Please note that all values here are machine-learned estimates of the indicated method's results, not actual calculations or measurements. Some random noise has been added.

In this work, the attachment energy (one extra neutral interstitial joining a neutral cluster, positive if bound) for interstitial Cr held at the vacancy-centred C4V cluster in Si (elemental silicon) at the surrogate HSE06 level is 2.2 eV.
Density functional theory with surrogate HSE06 puts the binding energy E<sub>b</sub> (energy released on pairing) for neutral pair from neutral constituents for C<sub>i</sub>-S<sub>i</sub> in 2H-WSe<sub>2</sub> at 0.4 eV.
Question: For interstitial Mn at the interface of Si(111) with an overlayer of TiCu₂Al (remark: an idealized interface), what is the interfacial segregation energy in surrogate r2SCAN? Answer: about -2.53 eV.
For reference, the surrogate r2SCAN dopant segregation energy (positive if the dopant prefers the semiconductor interior to every interface site) for an interstitial F atom at the boundary between Si(001) and a film of Mo₃Ga (remark: an idealized interface) is about -1.4 eV.
The value we adopt for the surrogate r2SCAN interface segregation energy (lowest-energy interface site minus semiconductor bulk site) of substitutional Ga placed at the amorphous Al₂Mg₂O₅-on-Si(001) interface (remark: an idealized interface; a learned potential made the glass) is about 0.3 eV.
Modelling one N atom in place of a host Si atom at the plane of contact between TaNi₂Ga and Si(110) (remark: an idealized interface) with surrogate r2SCAN, one finds that the interface segregation energy (referenced to the dopant inside the semiconductor, negative if the best interface site attracts it) is -2.9 eV.
